ML estimates for real and hypothetical materials (not first-principles results)

[ML-r²SCAN+rVV10] Fr1 Ga1 Te2 in I4/mcm: ΘD from the first moment of the phonon DOS = 187 K
[ML-DFT (r2SCAN)] YPd2H2 in Fddd (remark: probably metallic, and in good metals electrons carry most of the heat): amorphous limit of the lattice thermal conductivity = 0.810 W/m·K
[ML-DFT (r2SCAN)] Ca3 K1 O12 Rb2 V3 in P-1: highest longitudinal-optic (LO) polar mode frequency = 957 cm-1
[ML-DFT (r2SCAN)] Ba4 O3 S1 in I-42m: ΘD from the first moment of the phonon DOS = 310 K